| Crystal | Theory | Density (d) [g/cm3] |
|---|---|---|
| a-La$_{0.68}$Si$_{0.28}$Ti$_{0.04}$O$_{0.955}$N$_{0.47}$ | an ML model of a learned potential | 5.43 |